Surrogate-model predictions

crystal & symmetry & case & theory & migration barrier [eV] \\
\hline
tetragonal tin monoxide & - & Si–vacancy pair moving on the O sublattice, q = 0 & surrogate DFT (r2SCAN) & 1.83 \\
rhombohedral lanthanum aluminate & - & Fe hopping between interstitial positions, q = +2 & ML-estimated hybrid DFT (HSE06) & 1.87 \\
TiO2 & I41/amd & Ta migration by the interstitial mechanism, anatase, charge +5 & ML-predicted DFT (r2SCAN) & 2.29 \\
bixbyite indium oxide & - & Nb–vacancy pair moving on the In sublattice, q = -1 & ML-estimated hybrid DFT (HSE06) & 3.15 \\
BN & F-43m & Co migration by the interstitial mechanism, zinc-blende, charge +1 & ML-predicted DFT (r2SCAN) & 1.29 \\
tetragonal zirconia & - & Sb hopping between interstitial positions, q = -1 & surrogate hybrid DFT (HSE06) & 0.94 \\
hexagonal lanthanum oxide & - & Lu hopping between interstitial positions, q = +3 & ML-predicted DFT (r2SCAN) & 1.55 \\
corundum alumina & - & Lu hopping between interstitial positions, q = +3 & ML-DFT (r2SCAN) & 4.08 \\
ordered ferroelectric HZO & - & Mn hopping between interstitial positions, q = +2 & ML-predicted DFT (r2SCAN) & 2.43 \\
monoclinic hafnium oxide & - & Re hopping between interstitial positions, q = +4 & ML-estimated DFT (r2SCAN) & 2.98 \\
wurtzite beryllium oxide & - & P hopping between interstitial positions, q = +5 & ML-hybrid DFT (HSE06) & 3.15 \\
zinc blende gallium antimonide & - & vanadium hopping between interstitial positions, q = +1 & surrogate hybrid DFT (HSE06) & 0.91 \\
zircon-type ZrSiO$_4$ & - & N hopping between interstitial positions, q = +1 & surrogate DFT (r2SCAN) & 1.93 \\
rock salt zirconium nitride & - & S–vacancy pair moving on the Zr sublattice & ML-estimated DFT (r2SCAN) & 3.37 \\
rock salt magnesium oxide & - & Pd hopping between interstitial positions, q = +1 & ML-hybrid DFT (HSE06) & 0.48 \\
rutile germanium dioxide & - & C hopping between interstitial positions, q = -2 & surrogate hybrid DFT (HSE06) & 1.76 \\
wurtzite zinc oxide & - & Ge–vacancy pair moving on the Zn sublattice, q = 0 & ML-estimated hybrid DFT (HSE06) & 1.79 \\
fluorite-type nickel disilicide & - & K–vacancy pair moving on the Si sublattice & surrogate DFT (r2SCAN) & 2.07 \\
bulk 2H-molybdenum disulfide & - & Sb hopping between interstitial positions, q = +3 & ML-predicted hybrid DFT (HSE06) & 1.46 \\
rock salt titanium carbide & - & Pt–vacancy pair moving on the Ti sublattice & surrogate DFT (r2SCAN) & 5.11 \\
wurtzite gallium nitride & - & Br hopping between interstitial positions, q = +3 & surrogate hybrid DFT (HSE06) & 1.55 \\
cuprite cuprous oxide & - & S hopping between interstitial positions, q = -2 & ML-estimated DFT (r2SCAN) & 0.36 \\
β-silicon nitride & - & Fe hopping between interstitial positions, q = +2 & ML-DFT (r2SCAN) & 0.34 \\
zinc blende aluminum arsenide & - & F–vacancy pair moving on the As sublattice, q = -1 & surrogate hybrid DFT (HSE06) & 2.94 \\